Surrogate-model predictions

orthorhombic Nb₂C (100) grown on hexagonal LaBr₃ (101̄0) / ML-estimated r²SCAN+rVV10 (remark: this method failed a lab check: work of separation) / work of separation 0.92 J/m²
cubic YMg (110) grown on CuAu-I-type MnPt (101) / ML-estimated r²SCAN+rVV10 / work of separation 2.95 J/m²
tetragonal Ti₄O₅ (100) grown on rhombohedral ZnSnF₆ (112̄0) / ML-estimated r²SCAN+rVV10 (remark: this method failed a lab check: work of separation) / work of separation 2.8 J/m²
hexagonal Mg (0001) grown on rhombohedral KPrS₂ (0001) / ML-estimated r²SCAN+rVV10 (remark: this method failed a lab check: work of separation) / work of separation 0.21 J/m²
Fd-3m LaMg2(111) on P-3m1 Co2AlSi2(0001) / ML-estimated r²SCAN+rVV10 / work of separation 2.95 J/m²
R-3m LaCuO2(01-12) on P-1 Nb2Se9(001) / ML-estimated r²SCAN+rVV10 / work of separation 0.38 J/m²
orthorhombic FeAl₆ (111) grown on trirutile-type Bi₂MgO₆ (100) / ML-estimated r²SCAN+rVV10 (remark: this method failed a lab check: work of separation) / work of separation 5.66 J/m²
α-W (100) grown on tetragonal AgInSe₂ (110) / ML-estimated r²SCAN+rVV10 (remark: this method failed a lab check: work of separation) / work of separation 2.5 J/m²
hexagonal WC (101̄0) grown on cubic PbSe (100) / ML-estimated r²SCAN+rVV10 (remark: this method failed a lab check: work of separation) / work of separation 1.04 J/m²
cubic Ir (110) grown on orthorhombic Ru₅Si₃ (110) / ML-estimated r²SCAN+rVV10 / work of separation 5.82 J/m²
Im-3m W(110) on R-3m Sr2NI(10-14) / ML-estimated r²SCAN+rVV10 (remark: this method failed a lab check: work of separation) / work of separation 1.15 J/m²
Y (0001) bonded to MnP-type NiSi (111) / ML-estimated r²SCAN+rVV10 (remark: this method has passed no lab check, and failed one on pairs that react) / work of separation 3.42 J/m²